Estimates for ideal, clean interfaces

ML-predicted r²SCAN+rVV10 predicts that Fd-3m LaMg2(111) on Pnma MoGe2(001) has a work of separation (WoS) of 2.85 J/m^2.
ML-predicted r²SCAN+rVV10 gives an In (110) [I4/mmm]/PtSb (10-10) [P6$_3$/mmc] junction a work of separation (WoS) of 1.47 J/m^2.
ML-predicted r²SCAN+rVV10 predicts that a ScRh$_3$ (110) [Pm-3m]/CaF$_2$ (110) [Fm-3m] junction (remark: this method failed a lab check: work of separation) has a work of separation (WoS) of 1.27 J/m^2.
ML-predicted r²SCAN+rVV10 predicts that Im-3m Na(100) on Fm-3m SrF2(110) (remark: this method failed a lab check: work of separation) has a work of separation (WoS) of 0.42 J/m^2.
ML-predicted r²SCAN+rVV10 predicts that P-6m2 WC(10-10) on P63/mmc Mo2GaC(10-12) has a work of separation (WoS) of 3.95 J/m^2.
ML-predicted r²SCAN+rVV10 predicts that a Pt$_2$Si (100) [I4/mmm]/SrZrO$_3$ (010) [Pnma] junction (remark: this method failed a lab check: work of separation) has a work of separation (WoS) of 1.29 J/m^2.
ML-predicted r²SCAN+rVV10 gives a ZrTe (10-10) [P-6m2]/Y$_3$TaO$_7$ (110) [C222$_1$] junction (remark: this method failed a lab check: work of separation) a work of separation (WoS) of 0.63 J/m^2.
ML-predicted r²SCAN+rVV10 gives I4/mmm Rb2HgO2(001) on P-4m2 InGaAs2(001) [zincblende (100)] a work of separation (WoS) of 0.64 J/m^2.